Properties predicted by machine learning for materials that may not exist (not calculations)

1. cubic FrRbPa2Te6 (Fm-3m, no. 225), antisite Te on the Pa sublattice: ML-DD-RSH-CAM (remark: further charges may be stable) (0/-1) acceptor level above the valence band 0.7 eV
2. monoclinic Ca6Sn2RhP (P21/c, no. 14), O replacing P: ML-r2SCAN+rVV10 with HSE06 band edges (remark: further charges may be stable) (0/-1) acceptor level above the valence band 0.8 eV
3. orthorhombic ordered Sn0.25Ge0.75O2 (Immm, no. 71), Al replacing Sn: ML-r2SCAN with HSE06 band edges (remark: further charges may be stable) (0/-1) acceptor level above the valence band 1.0 eV
4. orthorhombic CsCuS2 (Cmcm, no. 63), Ni replacing Cu: ML-HSE06 (remark: further charges may be stable) (0/-1) acceptor level above the valence band 1.7 eV
5. monoclinic SrPt2S4 (P21/m, no. 11), Ni replacing Pt: ML-HSE06 (remark: further charges may be stable) (0/-1) acceptor level above the valence band 1.1 eV
6. rhombohedral Cs7Sn7SbSe12 (R3, no. 146), Ge replacing Sb: ML-HSE06 (remark: further charges may be stable) (0/-1) acceptor level above the valence band 0.6 eV
7. orthorhombic ZnBe2O3 (Cmc21, no. 36), Nd replacing Zn: ML-HSE06 (remark: further charges may be stable; 4f levels left out) (0/-1) acceptor level above the valence band 5.4 eV
8. NaCa2Si3O8(OH) (P-1), N on O's site: ML-r2SCAN with HSE06 band edges (remark: further charges may be stable) (0/-1) acceptor level above the valence band 2.9 eV
9. tetragonal CuAlGeS4 (I-4, no. 82), antisite Al on the Cu sublattice: ML-HSE06 (remark: further charges may be stable) (0/-1) acceptor level above the valence band 2.5 eV
10. Ag2Al2TeSe3 (C2), Se vacancy: ML-HSE06 (remark: further charges may be stable) (0/-1) acceptor level above the valence band 1.8 eV
11. monoclinic Li3Al5Ag2Se10 (P21, no. 4), antisite Se on the Al sublattice: ML-r2SCAN with HSE06 band edges (remark: further charges may be stable) (0/-1) acceptor level above the valence band 1.4 eV
12. orthorhombic HfSnS3 (Pnma, no. 62), vanadium replacing Hf: ML-HSE06 (remark: further charges may be stable) (0/-1) acceptor level above the valence band 0.2 eV
13. Ge5Te4S (Imm2), Te vacancy: ML-DD-RSH-CAM (remark: further charges may be stable) (0/-1) acceptor level above the valence band 0.0 eV
14. monoclinic V2WO8 (Cm, no. 8), N replacing O: ML-r2SCAN with HSE06 band edges (remark: further charges may be stable) (0/-1) acceptor level above the valence band 1.8 eV
15. Mg2SSe (Cm), interstitial S: ML-DD-RSH-CAM (remark: further charges may be stable) (0/-1) acceptor level above the valence band 3.5 eV
16. orthorhombic Ca2CdPdO5 (Fmm2, no. 42), antisite Cd on the Pd sublattice: ML-HSE06 (remark: further charges may be stable) (0/-1) acceptor level above the valence band 0.2 eV